Ba3GaN3 [P21/c, no. 14] by ML-r²SCAN (remark: without LO-TO splitting) -> maximum zone-center phonon frequency (no LO-TO splitting) 575 cm-1
As2BaZn2 [P-3m1, no. 164] by ML-r²SCAN+rVV10 (remark: without LO-TO splitting) -> maximum zone-center phonon frequency (no LO-TO splitting) 193 cm-1
Ca6YRh(BO3)6 [R-3] by ML-r²SCAN (remark: without LO-TO splitting) -> maximum zone-center phonon frequency (no LO-TO splitting) 1381 cm-1
Se6Ta2W [C2/m, no. 12] by ML-r²SCAN+rVV10 (remark: without LO-TO splitting) -> maximum zone-center phonon frequency (no LO-TO splitting) 280 cm-1
Bi3InTe6 [P21/m, no. 11] by ML-r²SCAN+rVV10 (remark: without LO-TO splitting) -> maximum zone-center phonon frequency (no LO-TO splitting) 161 cm-1
Fe2GaSc [Pmma, no. 51] by ML-r²SCAN (remark: without LO-TO splitting) -> maximum zone-center phonon frequency (no LO-TO splitting) 310 cm-1
Ag3GaSnO5 [P31m] by ML-r²SCAN (remark: without LO-TO splitting) -> maximum zone-center phonon frequency (no LO-TO splitting) 681 cm-1
rubidium hexatitanate (Rb2Ti6O13) [C2/m, no. 12] by ML-r²SCAN (remark: without LO-TO splitting) -> maximum zone-center phonon frequency (no LO-TO splitting) 901 cm-1
KPtF5 [C2/c] by ML-r²SCAN (remark: without LO-TO splitting) -> maximum zone-center phonon frequency (no LO-TO splitting) 635 cm-1
barium magnesium orthosilicate (BaMgSiO4) [P213, no. 198] by ML-r²SCAN+rVV10 (remark: without LO-TO splitting) -> maximum zone-center phonon frequency (no LO-TO splitting) 1000 cm-1
Au2Y [P-6m2, no. 187] by ML-r²SCAN (remark: without LO-TO splitting) -> maximum zone-center phonon frequency (no LO-TO splitting) 153 cm-1
Mg2O2Sc2Se3 [C2/m, no. 12] by ML-r²SCAN (remark: without LO-TO splitting) -> maximum zone-center phonon frequency (no LO-TO splitting) 586 cm-1
Ca3O5Ti [I4/mcm, no. 140] by ML-PBE0 (remark: without LO-TO splitting) -> maximum zone-center phonon frequency (no LO-TO splitting) 861 cm-1
ordered Ga0.6Al0.4N [P1, no. 1] by ML-HSE (remark: without LO-TO splitting) -> maximum zone-center phonon frequency (no LO-TO splitting) 758 cm-1
CuLi4O6Te [C2, no. 5] by ML-r²SCAN (remark: without LO-TO splitting) -> maximum zone-center phonon frequency (no LO-TO splitting) 672 cm-1
KAs4O6Br [P6/mmm] by ML-r²SCAN+rVV10 (remark: without LO-TO splitting) -> maximum zone-center phonon frequency (no LO-TO splitting) 816 cm-1
Ba2GeS3 [Pnma, no. 62] by ML-r²SCAN+rVV10 (remark: without LO-TO splitting) -> maximum zone-center phonon frequency (no LO-TO splitting) 330 cm-1
barium calcium tungstate (Ba2CaWO6) [R-3, no. 148] by ML-r²SCAN (remark: without LO-TO splitting) -> maximum zone-center phonon frequency (no LO-TO splitting) 829 cm-1
TmGaO3 [Pnma] by ML-r²SCANh (remark: without LO-TO splitting) -> maximum zone-center phonon frequency (no LO-TO splitting) 689 cm-1
magnesium ultraphosphate (MgP4O11) [P21/c, no. 14] by ML-r²SCAN (remark: without LO-TO splitting) -> maximum zone-center phonon frequency (no LO-TO splitting) 1402 cm-1
Ba3SrTm6O13 [Iba2] by ML-r²SCAN (remark: without LO-TO splitting) -> maximum zone-center phonon frequency (no LO-TO splitting) 683 cm-1
BeClHgO3Pa [P21/c, no. 14] by ML-r²SCAN (remark: without LO-TO splitting) -> maximum zone-center phonon frequency (no LO-TO splitting) 946 cm-1
CoLi3O3 [Pna21, no. 33] by ML-r²SCAN (remark: without LO-TO splitting) -> maximum zone-center phonon frequency (no LO-TO splitting) 713 cm-1
BaRaTa4F24 [Pnma] by ML-r²SCAN (remark: without LO-TO splitting) -> maximum zone-center phonon frequency (no LO-TO splitting) 714 cm-1
Bi3NbO8 [Pc, no. 7] by ML-r²SCAN (remark: without LO-TO splitting) -> maximum zone-center phonon frequency (no LO-TO splitting) 797 cm-1
As4MoNb [Cm, no. 8] by ML-r²SCAN (remark: without LO-TO splitting) -> maximum zone-center phonon frequency (no LO-TO splitting) 296 cm-1
CaCs4Hf5O14 [C2/c, no. 15] by ML-r²SCAN (remark: without LO-TO splitting) -> maximum zone-center phonon frequency (no LO-TO splitting) 888 cm-1
Ga2Pt2SnZr2 [Cmc21, no. 36] by ML-r²SCAN (remark: without LO-TO splitting) -> maximum zone-center phonon frequency (no LO-TO splitting) 232 cm-1
gadolinium chloride (GdCl3) [P63/m, no. 176] by ML-r²SCAN+rVV10 (remark: without LO-TO splitting) -> maximum zone-center phonon frequency (no LO-TO splitting) 260 cm-1
GaO24SbTi9V [P2/c, no. 13] by ML-r²SCAN (remark: without LO-TO splitting) -> maximum zone-center phonon frequency (no LO-TO splitting) 832 cm-1
F5GaSr [P212121, no. 19] by ML-r²SCAN (remark: without LO-TO splitting) -> maximum zone-center phonon frequency (no LO-TO splitting) 605 cm-1
Cu2PbS4Si [Pmn21, no. 31] by ML-r²SCANh (remark: without LO-TO splitting) -> maximum zone-center phonon frequency (no LO-TO splitting) 532 cm-1